Machine-learning estimates (not first-principles results).

PtCa3Zn3 (space group No. 166) | ML-r²SCAN | free-carrier plasma frequency: 3.68 eV
TiMo3C (space group No. 8) | ML-r²SCAN | free-carrier plasma frequency: 3.61 eV
Cd2GaZrSe5 (space group Cmc21) | ML-r2SCAN+rVV10 | free-carrier plasma frequency: 1.84 eV
Ni2IrO5 (space group C2/m) | ML-r2SCAN+U | free-carrier plasma frequency: 1.25 eV
Nb2SnSiSb2 (space group P42/mnm) | ML-r²SCAN | free-carrier plasma frequency: 2.08 eV
La2Rh3Hg5 (space group Ibam) | ML-r²SCAN | free-carrier plasma frequency: 2.63 eV
La2MgPt27Rh6 (space group P4/mmm) | ML-r²SCAN | free-carrier plasma frequency: 3.60 eV
MnAl6GaRu4 (space group No. 225) | ML-r²SCAN | free-carrier plasma frequency: 3.68 eV
Nb5Sn3 (space group P-4m2) | ML-r²SCAN | free-carrier plasma frequency: 2.31 eV
Gd2Pd4Zn3 (space group No. 12) | ML-r²SCAN | free-carrier plasma frequency: 3.91 eV
Ba3Cu4Zn2 (space group No. 164) | ML-r²SCAN | free-carrier plasma frequency: 3.78 eV
La2Y3Mg12Sb4Rh3 (space group No. 6) | ML-r²SCAN | free-carrier plasma frequency: 2.24 eV
SrCa2Pd (space group No. 63) | ML-r²SCAN | free-carrier plasma frequency: 2.72 eV
La2Mg3Zn4Co6 (space group No. 7) | ML-r²SCAN | free-carrier plasma frequency: 2.16 eV
InMoN2 (space group C2/m) | ML-r2SCAN+rVV10 | free-carrier plasma frequency: 3.34 eV
Ta3N (space group No. 59) | ML-r²SCAN | free-carrier plasma frequency: 3.42 eV
Ag2Ga7 (space group No. 162) | ML-r²SCAN | free-carrier plasma frequency: 8.54 eV
Ti4Pt2Cu3 (space group No. 164) | ML-r²SCAN | free-carrier plasma frequency: 2.52 eV
Y6Zn23C (space group No. 225) | ML-r²SCAN | plasma energy ħω_p (r2SCAN): 2.85 eV
LaPd2As (space group No. 62) | ML-r²SCAN | free-carrier plasma frequency: 1.46 eV
Ca2LaSi6 (space group No. 191) | ML-r²SCAN | free-carrier plasma frequency: 5.30 eV
LiTlLaTe4 (space group No. 129) | ML-r2SCAN+rVV10 | free-carrier plasma frequency: 4.77 eV
MgZrRuPt (space group No. 216) | ML-r²SCAN | free-carrier plasma frequency: 2.31 eV
TiPt9Ga2 (space group No. 123) | ML-r²SCAN | free-carrier plasma frequency: 3.36 eV